Rough figures, taken from calculations and perturbed at random

Calculations on Zr occupying one Hf site directly beside one Y atom in place of a host Hf atom in HfO2 [Pca21] with approximate HSE06 yield a transition level for 0/-1 relative to the VBM of 0.54 eV.